Predictions of a model fitted to DFT for known or invented materials (not first-principles results)

ML-r2SCAN predicts that a-SiO$_2$/(Po,Ti)O$_x$/a-HfO$_2$ (Po:Ti = 50:50 in the interlayer) (remark: a learned potential made the glass; this method failed a lab check; the HfO2 is largely crystalline) has a threshold shift of -0.741 V.
ML-r2SCAN gives amorphous SiO$_2$/HfO$_2$ with a dipole layer of Hf oxide (10.9×10¹⁴ cations/cm²) (remark: a learned potential made the glass; this method failed a lab check; the HfO2 is largely crystalline) a threshold shift of -0.171 V.
ML-r2SCAN predicts that amorphous SiO2/HfO2 with an oxide layer of 50% Mg and 50% P (remark: a learned potential made the glass; this method failed a lab check; the HfO2 is largely crystalline) has a threshold shift of -0.319 V.
ML-r2SCAN gives a-SiO$_2$/(W,Bi)O$_x$/a-HfO$_2$ (W:Bi = 75:25 in the interlayer) (remark: a learned potential made the glass; this method failed a lab check; the HfO2 is largely crystalline) a threshold shift of -0.396 V.
ML-r2SCAN gives a-SiO$_2$/(La,Ce)O$_x$/a-HfO$_2$ (La:Ce = 75:25 in the interlayer) (remark: a learned potential made the glass; this method failed a lab check; the HfO2 is largely crystalline) a threshold shift of -0.578 V.
ML-r2SCAN gives a-SiO$_2$/(La,Ac)O$_x$/a-HfO$_2$ (La:Ac = 75:25 in the interlayer) (remark: a learned potential made the glass; this method failed a lab check; the HfO2 is largely crystalline) a threshold shift of -0.637 V.
ML-r2SCAN gives a-SiO$_2$/(Pb,Al)O$_x$/a-HfO$_2$ (Pb:Al = 75:25 in the interlayer) (remark: a learned potential made the glass; this method failed a lab check; the HfO2 is largely crystalline) a threshold shift of -0.753 V.
ML-r2SCAN predicts that a-SiO$_2$/(Li,V)O$_x$/a-HfO$_2$ (Li:V = 50:50 in the interlayer) (remark: a learned potential made the glass; this method failed a lab check; the HfO2 is largely crystalline) has a threshold shift of -0.723 V.
ML-r2SCAN gives the a-SiO$_2$/terbium oxide/a-HfO$_2$ heterostructure (remark: a learned potential made the glass; this method failed a lab check; the HfO2 is largely crystalline) a threshold shift of -0.410 V.
ML-r2SCAN predicts that a-SiO$_2$/(Dy,In)O$_x$/a-HfO$_2$ (Dy:In = 75:25 in the interlayer) (remark: a learned potential made the glass; this method failed a lab check; the HfO2 is largely crystalline) has a threshold shift of -0.316 V.
ML-r2SCAN predicts that a-SiO$_2$/(Ga,Ge)O$_x$/a-HfO$_2$ (Ga:Ge = 50:50 in the interlayer) (remark: a learned potential made the glass; this method failed a lab check; the HfO2 is largely crystalline) has a threshold shift of 0.069 V.
ML-r2SCAN predicts that amorphous SiO2/HfO2 with an oxide layer of 75% Ba and 25% Ti (remark: a learned potential made the glass; this method failed a lab check; the HfO2 is largely crystalline) has a threshold shift of -1.120 V.
ML-r2SCAN predicts that amorphous SiO$_2$/HfO$_2$ with a dipole layer of Y oxide (10.9×10¹⁴ cations/cm²) (remark: a learned potential made the glass; this method failed a lab check; the HfO2 is largely crystalline) has a threshold shift of -0.389 V.
ML-r2SCAN predicts that a-SiO$_2$/(Po,Zr)O$_x$/a-HfO$_2$ (Po:Zr = 50:50 in the interlayer) (remark: a learned potential made the glass; this method failed a lab check; the HfO2 is largely crystalline) has a threshold shift of -0.679 V.
ML-r2SCAN gives amorphous SiO$_2$/HfO$_2$ with a dipole layer of Ho oxide (10.9×10¹⁴ cations/cm²) (remark: a learned potential made the glass; this method failed a lab check; the HfO2 is largely crystalline) a threshold shift of -0.340 V.